Estimates from a network trained on simulations for materials that may not exist (not simulated directly):

[ML-r²SCAN+U+rVV10] Fr2CoF5 [Imm2, no. 44]: valence-band hole effective mass = 18.1 m_0
[ML-r²SCAN] Mn4GaCuTe7Se [F-43m, no. 216]: E_form = -0.44 eV atom⁻¹
[ML-r²SCAN] MgNi4Si6 [I-42m]: E_form = -0.27 eV atom⁻¹
[ML-r²SCAN+rVV10] CsPb2Fe2Cl6 [C2221]: estimated bandgap energy = 0.47 eV
[ML-r²SCAN+rVV10] Ag2CsPO4 [C2/c, no. 15]: estimated bandgap energy = 1.84 eV
[ML-r²SCAN with HSE06 band edges] HfOs on β-Ga2O3(100) (remark: this method failed a lab check): n-type Schottky barrier = 0.11 eV
[ML-r²SCAN] ZnW2O5(011) surface [P1, no. 1]: ionization potential (IP) = 4.85 eV
[ML-r²SCAN+rVV10 with HSE06 band edges] P42/nmc Zn3P2(100) on Fm-3m CsF(100): VBO (film relative to the substrate) = 4.63 eV
[ML-r²SCAN+rVV10 with HSE06 band edges] SnSb2Te4(0001) with a FeAl3Si2(001) overlayer, coincidence cell 2 (remark: this method failed a lab check): n-type Schottky barrier = -0.10 eV
[ML-r²SCAN] Ba3Cu2Ge2(112) surface [Immm, no. 71]: work function = 2.62 eV
[ML-r²SCAN+rVV10 with HSE06 band edges] CaPtO3(010) with a Ra(110) overlayer (remark: this method failed a lab check): n-type Schottky barrier = 0.84 eV
[ML-r²SCAN] Sr3Sc5CuSe11 [P21]: isotopically pure average lattice thermal conductivity at 300 K (r2SCAN, BTE) = 1.20 W/m-K